Estimates, from a fitted model

Assume the ML-estimated band gap of AgIrS<sub>1.6</sub>Mo<sub>0.4</sub>O<sub>8</sub> is 2.29 eV.